## AgGaTe2(103) on Ge(111)
ML-r2SCAN+rVV10 results
remark: this method failed a lab check
W_sep: 1.34 J/m2

## Na(110) on cubic GaN(100)
ML-r2SCAN+rVV10 results
remark: this method failed a lab check
W_sep: 1.92 J/m2

## Li(100) on LiGa(100)
ML-r2SCAN+rVV10 results
remark: this method failed a lab check
W_sep: 1.45 J/m2

## YSb(100) on Bi(01-12)
ML-r2SCAN+rVV10 results
remark: this method failed a lab check
W_sep: 0.62 J/m2

## Pca21 HfO2(100) on I41/a SrMoO4(001)
ML-r2SCAN+rVV10 results
remark: this method failed a lab check
W_sep: 1.95 J/m2

## LaMg3(100) on LiBr(100)
ML-r2SCAN+rVV10 results
remark: this method failed a lab check
W_sep: 0.40 J/m2

## I4/mmm ZrAl3(101) on Immm Na2PtO2(011), fit 4
ML-r2SCAN+rVV10 results
remark: this method failed a lab check
W_sep: 1.34 J/m2

## BaSe(100) on InGaP2(001) [zincblende (100)]
ML-r2SCAN+rVV10 results
remark: this method failed a lab check
W_sep: 0.69 J/m2

## LaCrO3(110) on hexagonal GaN(10-10)
ML-r2SCAN+rVV10 results
remark: this method failed a lab check
W_sep: 1.84 J/m2

## Li2S(110) on CdTe(100), lattice match 2
ML-r2SCAN+rVV10 results
remark: this method failed a lab check
W_sep: 0.45 J/m2

## Ni3P(110) on hexagonal CdS(11-20)
ML-r2SCAN+rVV10 results
remark: this method failed a lab check
W_sep: 1.08 J/m2

## TmNiSb(110) on LaSb(100)
ML-r2SCAN+rVV10 results
remark: this method failed a lab check
W_sep: 1.56 J/m2